Learned estimates of DFT results for known or invented materials

Calculations on La12Ni5Bi in Immm with ML-DFT-r2SCAN yield a shear modulus of 12.3 GPa.